Predictions of a model fitted to DFT for possibly hypothetical materials (not first-principles results):

[ML-DFT-r2SCAN] Mg6HfSe8 [Fm-3m], calculated at 300 K: κL at 100 nm grain size = 1.84 W/m-K
[ML-DFT-r2SCAN] CaMgRuO6 [P-31c]: specific heat at constant volume at 298 K = 0.639 J/(g K)
[ML-r²SCAN+rVV10] face-centered cubic Au(111) on hexagonal Pt2Ge(11-21): Φ(Au) − Φ(Pt2Ge) = 0.02 eV
[ML-DFT-r2SCAN] Ac4O2S3F2 [P-3m1]: valence-band hole effective mass within the ab plane = 1.76 m0